crystal  symmetry  case  method  remark  result
Ni3Sn4(001) on a LaInO3(110) substrate  -  -  ML-r2SCAN+rVV10 with HSE06 band edges  this method failed a lab check  n-type SBH 1.5 eV
amorphous Zr46Al32Hf13Y9 oxide  -  -  ML-r²SCAN  a learned potential made the glass  static dielectric constant ε_0 18
SnSrTe2  P4/mmm  -  ML-r2SCAN+rVV10  -  conduction-band effective mass 0.13 m_0
La3Ba3N5 (10-1) surface  P-1  -  ML-r²SCAN  -  E_vac − E_VBM 1.9 eV
La5Si3 on AlGaN2(000-1)  -  -  ML-r2SCAN with HSE06 band edges  this method failed a lab check  n-type SBH 2.1 eV
Be3La2Si6O18  P6/mcc  -  ML-HSE  -  high-frequency dielectric constant 2.7
PdYGe3  Cmmm  -  ML-r²SCAN  -  predicted band-gap energy 0.0 eV
Ca3NiO4  P-43m  Bi_Ca defect  ML-DD-RSH-CAM  further charges may be stable  (+/0) charge transition level above the VBM 4.2 eV